Rough figures, taken from calculations and perturbed at random

At the approximate hybrid DFT (HSE06) level, a Sc–Sr defect pair (Sc_Hf–Sr_Hf) in ferroelectric orthorhombic HfO₂ shows a (0/-1) charge transition level above the VBM of 0.64 eV.